Learned estimates of DFT results for possibly hypothetical materials (not first-principles results):

When KCa2Mg2TlO8 (P-1) is calculated with ML-DFT (r2SCAN), the electron effective mass m* is 0.86 m_e.

When Li4Sn3Se8 (C2/m) is calculated with ML-hybrid DFT (HSE06), the predicted band gap is 1.34 eV.

When Ac₂O₂(TeO₃) (Aem2, orthorhombic) is calculated with ML-r2SCAN and r2SCAN+rVV10, the static k value is 13.9.

When LaSc3Os2Ge (P4/nmm) is calculated with ML-DFT (r2SCAN), the predicted band gap is 0.00 eV.

When P212121 Ag2GeO3(001) on Pnma GdAlO3(110) is calculated with ML-r2SCAN+rVV10 with HSE06 band edges (remark: 4f levels left out), the VBO (Ag₂GeO₃ − GdAlO₃) is 1.11 eV.

We ran ML-DFT (r2SCAN) on the (010) surface of LaMg5Zn4Ga4 (P21) and found that its surface energy is 0.87 J m-2.

We ran an ML model of a dielectric-dependent hybrid + SOC on NaTa0.25Sb0.75O3/SrZrO3 on PbTiO3(001) (remark: this method failed a lab check) and found that its CBO (SrZrO₃ − NaTa₀.₂₅Sb₀.₇₅O₃) is 2.07 eV.

When the (110) surface of Ag2SiSe2S (Cmc21) (from the bulk band edges) is calculated with ML-hybrid DFT (HSE06), the ionization potential is 6.08 eV.

When a neutral Ir vacancy in TaIr (Cmcm) (Ir-rich) is calculated with ML-DFT (r2SCAN), the E_f is 3.54 eV.

When a neutral O vacancy in CoGa(AsO4)2 (I-4) (O-rich) is calculated with ML-r2SCAN+U, the E_f is 1.77 eV.

We ran ML-HSEsol on NaRu(WO4)2 (C2/m) and found that its predicted band gap is 1.76 eV.

We ran ML-r2SCAN with HSE06 band edges on the S vacancy (V(S)) in PbZn₂GaS₄ (I4̄2m, tetragonal) (defect formation energy minimized over growth conditions) (remark: further charges may be stable) and found that its formation energy (E_F = E_g/2) is 1.54 eV.

When Y₂Pt₂O₇(100) surface (Fd3̄m, cubic) (from the bulk band edges) is calculated with ML-hybrid DFT (HSE06), the ionization potential is 4.91 eV.

We ran ML-DFT (r2SCAN) on YHf₆Ru₄Al (P4/mmm, tetragonal) and found that its bulk elastic modulus is 139 GPa.

We ran ML-r2SCAN+rVV10 with HSE06 band edges on CaTa₄O₁₁(112̄0) contacted by Pd₂Si(112̄1) (remark: this method failed a lab check) and found that its electron Schottky barrier is 1.40 eV.

We ran ML-DFT (r2SCAN) on the (01-15) surface of Na2Mg3Si2 (R3m) and found that its surface energy is 0.60 J m-2.

When Ta₂Hf₄Au₃C₃ (C2/c, monoclinic) is calculated with ML-DFT (r2SCAN), the ω_p is 3.14 eV.

When amorphous Al₂O₃ with a crystalline ZrW metal gate is calculated with ML-DFT (r2SCAN) (remark: a learned potential made the glass), the work of adhesion W_ad for rigid separation is 3.75 J m-2.

When vacancy-mediated Br self-diffusion in SnBr₂ (Pnma, orthorhombic) (ion charge: -1, path: the easiest) is calculated with ML-r2SCAN+rVV10 on a learned potential's paths, the diffusion barrier is 0.32 eV.

When HfC(100) deposited on SrSnO₃(001) is calculated with ML-r2SCAN+rVV10 (remark: this method failed a lab check), the work of separation is 1.83 J m-2.

We ran ML-DFT (r2SCAN) on Ni₂ZnIn₃ (Pbcm, orthorhombic) and found that its electron-phonon resistivity at 300 K is 12.0 uOhm cm.

We ran ML-r2SCAN+U and HSE06 on Mn4V2O9 (P-3c1) and found that its static k value is 22.9.

When Al0.25Ga0.75As0.125P0.875/AlP on In0.125Ga0.875P(110) is calculated with ML-HSE06 + SOC (remark: this method failed a lab check), the VBO (Al₀.₂₅Ga₀.₇₅As₀.₁₂₅P₀.₈₇₅ − AlP) is 0.53 eV.

We ran ML-r2SCAN+rVV10 with HSE06 band edges on GdTaO₄(001) contacted by SrAg₅(101̄0) (remark: this method failed a lab check; 4f levels left out) and found that its electron Schottky barrier is 0.67 eV.

When the Ga₀.₈₇₅Al₀.₁₂₅As/Ga₀.₃₁₂₅Al₀.₆₈₇₅P heterojunction, (001) orientation, at the in-plane lattice constant of GaAs is calculated with ML-HSE06 + SOC (remark: this method failed a lab check), the CBO (Al₀.₆₈₇₅Ga₀.₃₁₂₅P − Al₀.₁₂₅Ga₀.₈₇₅As) is -0.26 eV.

We ran ML-r2SCAN+rVV10 on tin-silver metallic glass (88 at.% Sn and 12 at.% Ag) (remark: a learned potential made the glass) and found that its formation energy per atom (E_form) is 0.14 eV per atom.

We ran ML-r2SCAN+rVV10 on a-Si:H (47 at.% H, 1.854 g/cm3) (remark: a learned potential made the glass) and found that its Young's modulus (Y) is 52.7 GPa.

When RbYInBr7 (Cc) is calculated with ML-G0W0 with spin-orbit coupling, the predicted band gap is 5.04 eV.

When a Sb(0001) coating on LaScO₃(001) is calculated with ML-r2SCAN+rVV10 (remark: this method failed a lab check), the work of separation is 0.39 J m-2.

We ran an ML model of the study of adsorption in HSE06 (starting from r2SCAN's structures) on PdAl(011) surface (Pnma, orthorhombic) and found that its ΔE_O* (HSE06) is -0.49 eV.

We ran ML-r2SCAN+rVV10 on a Sc(0001) coating on WO₃(010) (remark: this method failed a lab check) and found that its work of separation is 4.44 J m-2.

We ran ML-r2SCAN+rVV10 with HSE06 band edges on a Cr(110) coating on α-silicon nitride-structured Si₃N₄(0001) and found that its electron Schottky barrier is 3.67 eV.